Surrogate-model predictions

Crystal; Theory; Remark; W_sep [J m⁻²]
Cmcm NiB(010) on Pnnm Pd2B(010); ML-r²SCAN+rVV10; -; 3
tetragonal MoSi2(001)/body-centered tetragonal In(101); ML-r²SCAN+rVV10; -; 1.5
cubic Ge(100)/tetragonal AgGaS2(101); ML-r²SCAN+rVV10; -; 1
cubic BaNbO3(110)/trigonal Sc2C(10-10); ML-r²SCAN+rVV10; -; 2
cubic MgAu(110)/cubic LiBr(100); ML-r²SCAN+rVV10; this method failed a lab check: work of separation; 0.4
spinel Mg2GeO4(110)/cubic RbGeI3(110); ML-r²SCAN+rVV10; -; 0.9
cubic Sc3InN(100)/cubic NaCl(100); ML-r²SCAN+rVV10; this method failed a lab check: work of separation; 0.4
orthorhombic BiInO3(100)/cubic BAs(110); ML-r²SCAN+rVV10; -; 1.8